Estimates, from a fitted model

compound | ML-estimated bulk modulus [GPa]
EuGd3Te6 47.2
Al0.3325Nd0.0175Ni2.41O4 194
W3Dy2Ge4 154
Nb2CuNa2O8 88
monoclinic TmTaO4 (thulium orthotantalate) (C2/c) 179
SrKF3 43.7
ZrFe 137
Dy6Sb2As2O19 153
V2Mn4Li4S11 41.3
AgCrPF9 22.7
ZnCaF5 54
TlCrSb3 47.0
cubic CdN2 (Pa-3) 74
Ru0.6Rh0.4 286
orthorhombic SnCo2S4 (Pnma) 82
Mn6V7 136
BaAs 35.8
TmNbO4 (thulium orthoniobate) 177
CuTi6SiC4 178
CuK4TeSe2O10 37.4
Mn4LaP12 132
MoNa2Se3S 18.2
La0.5Ce0.5H2.9 62
KY4Sb12 47.4